| Formula | Symmetry | Method | Result |
|---|---|---|---|
| Cs3HoO8P2 | P21/m | ML-r2SCAN | hole mass 12.0 m_e |
| Br17CdCl3Cs12Li6 | Cm | ML-r2SCAN+rVV10 | hole mass 8.6 m_e |
| CuO6TaV2 | R3 | ML-r2SCAN+U | hole mass 7.6 m_e |
| Cs2BaTa2O7 | P3m1 | ML-r2SCAN+rVV10 | hole mass 3.9 m_e |
| Na2US4 | Pbam | ML-r2SCAN+rVV10 | hole mass 1.76 m_e |
| TbMoS4F | P21/c | ML-r2SCAN | hole mass 1.28 m_e |
| Ba2FeRuS5 | P21/c | ML-r2SCAN+U | hole mass 6.1 m_e |
| BaS2TeTl4 | P2/m | ML-r2SCAN+rVV10 | hole mass 0.37 m_e |
| FeGe3KO8 | P-1 | ML-r2SCAN+U | hole mass 13.9 m_e |
| CAsOSCl2 | P21/c | ML-r2SCAN+rVV10 | hole mass 3.9 m_e |
| Ce4Si2O7Se3 | C2 | ML-r2SCAN | hole mass 28.7 m_e |
| F6LiPu | R-3 | ML-r2SCAN+U | hole mass 25.2 m_e |
| AsCdInS | R3m | ML-HSE06 with spin-orbit coupling where it matters, averaged at 300 K, over all directions | mean hole mass in HSE06 0.39 mₑ |
| Br6NiY | P-1 | ML-r2SCAN+U | hole mass 2.83 m_e |
| Br6K2Pu | Immm | ML-r2SCAN | hole mass 2.75 m_e |
| CaCu2S2 | Pnma | ML-HSE06 with spin-orbit coupling where it matters, averaged at 300 K, over all directions | mean hole mass in HSE06 0.77 mₑ |